Estimated by a model fitted to DFT

## P-3m1 Sb₂Te(0001) on P6₃/mmc LaSeF(0001)
ML-r2SCAN+rVV10 results
remark: this method failed a lab check: work of separation
interface separation energy: 0.38 J m-2

## P6/mmm NbAu2(10-11) on Cmcm ZrGe2(010)
ML-r2SCAN+rVV10 results
interface separation energy: 3.1 J m-2

## Fm-3m ZrN(100) on F-43m TmNiSb(110)
ML-r2SCAN+rVV10 results
remark: this method failed a lab check: work of separation
interface separation energy: 1.78 J m-2

## Fm-3m Ac(100) on P6₃/mmc Hf(0001)
ML-r2SCAN+rVV10 results
interface separation energy: 2.31 J m-2

## Zr(0001) on CoO-terminated PtCoO₂(01−11)
ML-r2SCAN+rVV10 results
remark: this method has passed no lab check, and failed one on pairs that react
work of interfacial separation per unit area: 4.97 J m-2

## Fm-3m Rh(111) on Fm-3m Al(111)
ML-r2SCAN+rVV10 results
interface separation energy: 4.87 J m-2

## Pm-3m BaZrO₃(100) on F-43m CdTe(100)
ML-r2SCAN+rVV10 results
interface separation energy: 0.61 J m-2

## Rh(111) on HfSi₂(111)
ML-r2SCAN+rVV10 results
remark: this method has passed no lab check, and failed one on pairs that react
work of interfacial separation per unit area: 4.93 J m-2

## P4/mmm BaNb₄O₆(001) on I4/mmm BaO₂(110)
ML-r2SCAN+rVV10 results
remark: this method failed a lab check: work of separation
interface separation energy: 1.59 J m-2

## R-3m RbDyO₂(10-14) on I4₁/amd TiO₂(101)
ML-r2SCAN+rVV10 results
interface separation energy: 1.09 J m-2

## Pm-3m TmAu(100) on I-4 ZnGa₂S₄(100)
ML-r2SCAN+rVV10 results
remark: this method failed a lab check: work of separation
interface separation energy: 2.09 J m-2

## F-43m CdS(100) on Fd-3m ZnAl₂O₄(100)
ML-r2SCAN+rVV10 results
interface separation energy: 2.11 J m-2

## P2₁/c La₂Si₂O₇(011) on Pcca BiGaO₃(001)
ML-r2SCAN+rVV10 results
interface separation energy: 0.76 J m-2

## P6₃/mcm Ta₅N₆(10-10) on P-6m2 WC(10-10)
ML-r2SCAN+rVV10 results
interface separation energy: 4.13 J m-2

## I4/mcm SrS₂(112) on P2₁/c As₂S₃(010)
ML-r2SCAN+rVV10 results
interface separation energy: 0.51 J m-2

## Fm-3m Th(111) on Fm-3m SnF₃(111)
ML-r2SCAN+rVV10 results
remark: this method failed a lab check: work of separation
interface separation energy: 2.03 J m-2

## I4/mmm La2BiO2(101) on Fd-3m Ge(110)
ML-r2SCAN+rVV10 results
remark: this method failed a lab check: work of separation
interface separation energy: 1.29 J m-2

## Fm-3m ZrN(100) on F-43m ErAuSn(110)
ML-r2SCAN+rVV10 results
remark: this method failed a lab check: work of separation
interface separation energy: 1.94 J m-2

## P-6m2 WC(10-11) on Pm-3m ZrRh₃(111)
ML-r2SCAN+rVV10 results
interface separation energy: 4.77 J m-2

## Fm-3m LiF(100) on C2/m Gd3BiO3(100)
ML-r2SCAN+rVV10 results
interface separation energy: 0.64 J m-2

## Os(0001) on baddeleyite-structured ZrO₂(001)
ML-r2SCAN+rVV10 results
remark: this method failed a lab check: a work of adhesion's change between two substrates
work of interfacial separation per unit area: 1.66 J m-2

## P6/mmm MgB2(10-11) on R-3m TlBiTe2(10-14)
ML-r2SCAN+rVV10 results
remark: this method failed a lab check: work of separation
interface separation energy: 1.2 J m-2

## I4/mmm MoSi2(110) on P63/mcm Sc5Si3(0001)
ML-r2SCAN+rVV10 results
interface separation energy: 2.97 J m-2

## Pnnm OsSb₂(010) on C2/c BiVO₄(11-1)
ML-r2SCAN+rVV10 results
interface separation energy: 0.4 J m-2